However they are worded, all statements below give machine-learned estimates of the named method's results, not calculations or measurements. Some random noise has been added.

Using estimated r2SCAN, we find that the interface segregation energy (referenced to the dopant inside the semiconductor, negative if the best interface site attracts it) for the Sr/SiGe(001) interface with Sb on a host lattice site (remark: an idealized interface) is -2.5 eV.
Within estimated HSE06, the pair stabilization energy (energy saved by combining two neutral defects into a neutral complex) for interstitial Cu directly beside an interstitial Pt atom in Si comes to 0.5 eV.
The value we adopt for the estimated HSE06 neutral-pair binding energy (positive when the pair is more stable than its separate neutral parts) of the Ta interstitial with a substitutional Re atom as its nearest neighbour in Ge (Fd-3m) is about 2.1 eV.
The estimated HSE06 prediction for the defect-pair binding energy (all species neutral, positive for attraction) of a defect pair in Ge with an interstitial Ru atom next to one F atom in place of a host Ge atom is 2.41 eV.
The estimated r2SCAN functional places the relaxed separation work (lower of the values for leaving the impurity on the film or on the substrate) for TiN(110) (rock salt structure) covered first with 9.9 atoms of Cl per square nanometre and then with Au(111) (remark: not checked against measurements) at about 0.5 J/m².
At the estimated r2SCAN level, the relaxed adhesion energy (work per area to split the interface, minimized over which surface keeps the impurity) for Ag(111) on Mo5Si3(101) (W5Si3 structure) with O at an areal density of 9.6 nm^-2 trapped beneath the film (remark: not checked against measurements) is 0.4 J/m².
With exchange and correlation described by estimated r2SCAN, the segregation energy (best interface site versus semiconductor bulk, negative values favour pile-up) for the N-on-Si substitution at the buried interface of Hf4CuSi4 (relaxed from COD 7213544)-covered Si(001) (remark: an idealized interface) is -3.1 eV.
